{"compound": "AlAs/Ga0.5Al0.5Sb on GaAs(001)", "method": "ML-HSE06 with spin–orbit coupling", "remark": "this method failed a lab check", "hole barrier from the first layer into the second [eV]": -1.53}
{"compound": "Al0.6875Ga0.3125N/In0.25Ga0.75N on ZnO(0001)", "method": "ML-HSE06 with spin–orbit coupling", "remark": "this method failed a lab check", "hole barrier from the first layer into the second [eV]": -0.51}